# Neural-network predictions for possibly hypothetical materials

1. Ra2ZnN2 (space group I4/mmm): ML-r2SCAN hole effective mass 0.88 m0
2. Ca4TiGa2FeRh2 (space group Cmm2): ML-r2SCAN enthalpy of formation -0.42 eV/atom
3. KAt·H2O (space group Pmma): ML-HSE06 predicted bandgap energy 3.93 eV
4. HfNb2O7(001) slab (space group Pnma): ML-r2SCAN E_vac − E_VBM 7.90 eV
5. amorphous Ta66Al32Ti2 oxide: ML-r2SCAN (remark: a learned potential made the glass) dielectric constant κ (static) 14.0
6. interface between crystalline TiLaN2 and a-HfO2: ML-r2SCAN (remark: a learned potential made the glass; this method failed a lab check) Φm,eff 3.42 eV
7. Gd2HfH8Pd2F12 (space group I-4): ML-r2SCAN+rVV10 predicted bandgap energy 1.20 eV
8. KCu2TaS4 (space group Ama2), S-site vacancy (V_S), in the growth that favours it most: ML-r2SCAN with HSE06 band edges (remark: further charges may be stable) midgap formation energy 2.66 eV
9. Sn2VO5 (space group C2/c): ML-r2SCAN, quasi-harmonic to first order r2SCAN-calculated average linear thermal expansivity at T = 300 K 5.3 ×10⁻⁶ K⁻¹
10. LaCoVO (space group P4/nmm): ML-HSE06 predicted bandgap energy 0.00 eV
11. silver (Ag) (space group P63/mmc), isolated Al impurity: ML-r2SCAN solution energy relative to the elemental solute -0.16 eV
12. glassy Sc17.5Al16.4Si5.1O61: ML-r2SCAN with HSE06's shift (remark: a learned potential made the glass; this method failed a lab check) predicted Tauc bandgap Eg 5.80 eV